Estimates, from a fitted model

For each compound: ML-estimated elastic constant C11 [GPa]; ML-estimated Debye temperature Θ_D [K]; ML-estimated melting point [K]
Y₀.₇As₀.₃ = 124 294 1995
La1.4Sr0.6CuO4 = 239 405 1837
Ce0.18Gd0.82 = 59 162 1347
CdSiI6 (R-3m) = 22.2 112 531
Ni₀.₃₅Cu₀.₆₅ = 221 377 1291
Mo₃Sb₃.₉Te₃.₁ = 166 277 1447
HgTe₀.₈S₀.₂ = 65 137 923
AlGe₂Ni = 172 372 987
Gd₃V₀.₃₆₄SnN₀.₅₄₆O₀.₀₈ = 135 241 1812
Ca₀.₃₉La₀.₀₀₁F₂.₆₁ = 23.6 228 322
Gd₀.₈₉La₁.₁₁Pt₇ = 239 241 2156